# Approximate values from a learned model for materials that may not exist

Formula & Space group & Case & Theory & Average lattice thermal conductivity κ$_L$ at 300 K without isotope scattering (Boltzmann transport equation, r2SCAN) [W/mK] \\
\hline
YAs$_3$N$_6$ & No. 43 & temperature: 300 & ML-DFT-r2SCAN & 4.6 \\
Ca2In2S5 & Pbca & - & ML-DFT-r2SCAN & 1.10 \\
Zr4Bi7SbSe4 & P212121 & - & ML-r2SCAN+rVV10 & 1.67 \\
Al$_3$In$_6$W$_6$Se$_7$S$_{14}$ & No. 19 & temperature: 300 & ML-r2SCAN+rVV10 & 2.64 \\
Cs$_3$RbTm$_4$Si$_8$O$_{24}$ & No. 11 & - & ML-DFT-r2SCAN & 1.91 \\
TlAlCl$_4$ & No. 15 & - & ML-DFT-r2SCAN & 0.42 \\
Be$_3$Al$_4$Ga$_2$Sn$_3$N$_{12}$ & No. 121 & temperature: 300 & ML-DFT-r2SCAN & 40 \\
VIn$_2$Ga$_3$S$_9$ & No. 185 & temperature: 300 & ML-DFT-r2SCAN & 4.2 \\